Values estimated by a neural network for known or invented materials (not first-principles results):

According to ML-r²SCAN, OsPr2NaO6(11-3) surface (P2_1/c, monoclinic) has a direction-averaged surface stress (tensile positive) of 0.2 N/m.

At the ML-r²SCAN level, the (10-11) surface of SrCaAg2P2 (P-3m1) shows a direction-averaged surface stress (tensile positive) of 0.1 N/m.

According to ML-r²SCAN, MgIr2LaSi(111) surface (P4/nmm, tetragonal) has a direction-averaged surface stress (tensile positive) of 1.4 N/m.

At the ML-r²SCAN level, HfGeO4(100) surface (I4_1/amd, tetragonal) shows a direction-averaged surface stress (tensile positive) of 2.8 N/m.

According to ML-r²SCAN, W3Al2Se12(110) surface (Pbcn, orthorhombic) has a direction-averaged surface stress (tensile positive) of 0.1 N/m.

According to ML-r²SCAN, As2O5S(114) surface (I4_1/amd, tetragonal) has a direction-averaged surface stress (tensile positive) of 0.0 N/m.

According to ML-r²SCAN, the (010) surface of Sc2In3 (Fdd2) has a direction-averaged surface stress (tensile positive) of 1.2 N/m.

At the ML-r2SCAN+rVV10 level, the (31-42) surface of PdBi7Br12 (R-3) shows a direction-averaged surface stress (tensile positive) of 0.1 N/m.